Surrogate-model predictions

Calculations on P4/mmm MnPt(001) on I41/a BaMoO4(001) with surrogate r2SCAN+rVV10 (remark: this method failed a lab check: work of separation) yield a work of separation of 1.21 J/m².
With surrogate r2SCAN+rVV10, we obtain for Pm3̄m SrTl(111) on top of P3̄m1 Ge₂As₂Te₅(0001) (remark: this method failed a lab check: work of separation) a work of separation of 1.28 J/m².
Calculations on Pnma Sb₂Se₃(100) on top of Fm3̄m KH(100) with surrogate r2SCAN+rVV10 yield a work of separation of 0.25 J/m².
With surrogate r2SCAN+rVV10, we obtain for P6₃/mmc Sr(0001) on top of R3̄m PdCoO₂(011̄5) a work of separation of 2.97 J/m².
With surrogate r2SCAN+rVV10, we obtain for I4₁/amd LuVO₄(100) on top of Immm CsS(011) a work of separation of 0.36 J/m².
With surrogate r2SCAN+rVV10, we obtain for Fm3̄m VH₂(111) on top of P6₃/mcm Ti₅Si₃(0001) a work of separation of 2.79 J/m².
With surrogate r2SCAN+rVV10, we obtain for P6₂22 TaGe₂(0001) on top of Fm3̄m ThSe(100) a work of separation of 2.01 J/m².
With surrogate r2SCAN+rVV10, we obtain for Pm-3m PdCu3(111) on Pm-3m TmTl(100) a work of separation of 3.12 J/m².
With surrogate r2SCAN+rVV10, we obtain for Fd-3m YPt2(110) on Pm-3m HfRu(110) a work of separation of 3.92 J/m².
Calculations on Fm3̄m LuS(100) on top of Pm3̄m Cu₃Au(111) with surrogate r2SCAN+rVV10 yield a work of separation of 2 J/m².
With surrogate r2SCAN+rVV10, we obtain for Pm3̄n Cr₃Si(111) on top of P3̄m1 MgI₂(0001) (remark: this method failed a lab check: work of separation) a work of separation of 0.45 J/m².
With surrogate r2SCAN+rVV10, we obtain for Pm3̄m LaZn(100) on top of P3̄m1 Sc₂C(0001) a work of separation of 2.36 J/m².
Calculations on P6/mmm SrPd₅(0001) on top of I4/mmm Sr₂TiO₄(001) with surrogate r2SCAN+rVV10 (remark: this method failed a lab check: work of separation) yield a work of separation of 1.22 J/m².
With surrogate r2SCAN+rVV10, we obtain for Pnnm FeAs₂(010) on top of F4̄3m SiGe(110) a work of separation of 1.45 J/m².
With surrogate r2SCAN+rVV10, we obtain for Pm3̄m TiIr₃(100) on top of I4̄ Ni₃P(100) a work of separation of 4.56 J/m².
With surrogate r2SCAN+rVV10, we obtain for I-43d Y2C3(110) on Pm-3m TbZn(110) a work of separation of 2.18 J/m².
With surrogate r2SCAN+rVV10, we obtain for P6₃/mmc CuScO₂(112̄0) on top of Pm3̄m KMgH₃(110) a work of separation of 1.15 J/m².
With surrogate r2SCAN+rVV10, we obtain for Fm3̄m Co(111) on top of P6/mmm ThNi₂(101̄1) a work of separation of 3.66 J/m².
With surrogate r2SCAN+rVV10, we obtain for I4/mcm Co2B(211) on P212121 BaGeO3(001) (remark: this method failed a lab check: work of separation) a work of separation of 0.87 J/m².
With surrogate r2SCAN+rVV10, we obtain for P2₁3 CoSi(100) on top of Pm3̄m YMg(100) a work of separation of 3.11 J/m².
With surrogate r2SCAN+rVV10, we obtain for Pnnm CuSe2(010) on R-3 CaSnF6(11-20) (remark: this method failed a lab check: work of separation) a work of separation of 0.27 J/m².
With surrogate r2SCAN+rVV10, we obtain for Pnma NiGe(001) on top of R3c Ag₃AsS₃(112̄0) (remark: this method failed a lab check: work of separation) a work of separation of 1.19 J/m².
Calculations on P3̄1c Ti₆O(0001) on top of P3̄m1 TiSe₂(0001) with surrogate r2SCAN+rVV10 yield a work of separation of 2.73 J/m².
Calculations on Fm3̄m ScSb(100) on top of Pm3̄m TbZn(110) with surrogate r2SCAN+rVV10 yield a work of separation of 1.65 J/m².